# Estimates from a network trained on simulations for materials that may not exist (not simulated directly)

| Formula | Symmetry | Case | Functional | Remark | Result |
|---|---|---|---|---|---|
| As1 O8 Sc2 V1 | I4̄m2 | - | ML-HSE06 | - | estimated band gap 4.73 eV |
| amorphous Se₀.₄₄Ge₀.₃₂Si₀.₂₄ | - | - | ML-r2SCAN+rVV10 | a learned potential made the glass | density 4.07 g/cm³ |
| LaRhAs2 | Cmcm | neutral As vacancy, As-rich | ML-r2SCAN | - | defect formation energy 1.54 eV |
| InP/AlSb on InP(110) | - | - | ML-HSE06 with spin–orbit coupling | this method failed a lab check | hole barrier from the first layer into the second -0.95 eV |
| a-Hf₀.₅Sc₀.₅O₁.₅N₀.₁₇ on a 4H-SiC substrate | - | - | ML-r2SCAN with hybrid band edges | a learned potential made the glass; this method failed a lab check | electron barrier 0.49 eV |
| Ba2 Ca1 P2 | Ibam | - | ML-r2SCAN+rVV10 | - | estimated band gap 1.13 eV |
| Na2 O6 Pd2 Zn1 | C2/m | - | ML-r2SCAN | - | energy of formation -1.15 eV per atom |
| amorphous Mo50Ga44La6 oxide | - | - | ML-r2SCAN | a learned potential made the glass | static dielectric constant 11.0 |
| Ti3Pt5 on AlN(10-10) | - | - | ML-r2SCAN with HSE06 band edges | this method failed a lab check | electron barrier 2.78 eV |
| (001) Ba3 Fe1 Ge4 P10 surface | P1̄ | - | ML-r2SCAN | - | ionization potential 4.09 eV |
| film of Ti₃Ga on a-HfO₂ | - | - | ML-r2SCAN | a learned potential made the glass | unrelaxed work of separation 3.42 J/m² |
| Pb1 Se4 Ti1 Tl2 | C2/c | - | ML-HSE06 | - | estimated band gap 1.47 eV |
| La3Hf2O4N3 | Imm2 | - | ML-r2SCAN | - | shear modulus 81 GPa |
| MgS/InAlP (50% In) heterojunction (substrate: MgS₀.₅Se₀.₅(110)) | - | - | ML-HSE06 with spin–orbit coupling | this method failed a lab check | electron barrier from the first layer into the second -0.32 eV |
| cubic PrB₆ (111) on top of pyrochlore Ca₂Nb₂O₇ (110) | - | - | ML-r2SCAN+rVV10 with HSE06 band edges | this method failed a lab check; 4f levels left out | electron barrier 0.33 eV |
| Bi4 Pd3 Sm3 | I4̄3d | - | ML-r2SCAN, quasi-harmonic to first order | - | mean linear thermal expansion at 300 K by r2SCAN 14.7 10⁻⁶/K |
| Ca2TaN3 | C2/m | neutral N vacancy, N-rich | ML-r2SCAN | - | defect formation energy 3.00 eV |
| B1 La3 O9 Te1 | P6₃ | native oxygen interstitial, at the defect's most favorable μ limit | ML-r2SCAN with HSE06 band edges | further charges may be stable | formation energy with Fermi level in mid gap 1.96 eV |
| Al1 Ga3 P4 | Cm | phosphorus-on-gallium antisite, at the defect's most favorable μ limit | ML-r2SCAN with HSE06 band edges | further charges may be stable | formation energy with Fermi level in mid gap 1.93 eV |
| Sc2PoS2 | Immm | - | ML-HSE06 | - | electronic permittivity 8.4 |
| Cu1 O3 Y1 | Pnma | neutral oxygen vacancy, O-rich regime | ML-r2SCAN | - | defect formation energy 1.72 eV |
| Ge1 K1 Mg1 Na1 Se4 | Pnnm | - | ML-r2SCAN | - | bulk modulus 24.4 GPa |
| film of Cr₃Nb on a-HfO₂ | - | - | ML-r2SCAN | a learned potential made the glass | unrelaxed work of separation 3.07 J/m² |
| CsSrLaF6 | P3 | - | ML-PBE0 | - | static permittivity 10.5 |
| LiCaCl3 | Cmcm | (130) surface | ML-r2SCAN+rVV10 | - | ionization potential 7.02 eV |
| F4 Mn1 Sn1 | Pnc2 | - | ML-r2SCAN+U and HSE06 | - | electronic permittivity 2.80 |
| Bi1 Ni1 O7 V1 Zn1 | P1̄ | - | ML-r2SCAN | - | mean electron mass 1.05 electron masses |
| Ga1 Hf1 La1 | F4̄3m | - | ML-r2SCAN, quasi-harmonic to first order | - | mean linear thermal expansion at 300 K by r2SCAN 10.1 10⁻⁶/K |
| O6 Pb1 Sr1 Ti2 | P4/mmm | - | ML-r2SCAN | without LO-TO splitting | top optical phonon 736 cm⁻¹ |
| AuIn₂ (111)/Bi₂Se₃ monolayer | - | - | ML-r2SCAN+rVV10 with HSE06 band edges | this method failed a lab check | electron barrier -0.85 eV |
| Al1 Bi1 O6 Te1 | P3̄1c | at 300 kelvin | ML-r2SCAN | - | isotopically pure lattice thermal conductivity 6.4 W/(m K) |
| GaAs0.125Sb0.875/In0.375Al0.5Ga0.125As on InAs(001) | - | - | ML-HSE06 with spin–orbit coupling | this method failed a lab check | electron barrier from the first layer into the second -0.17 eV |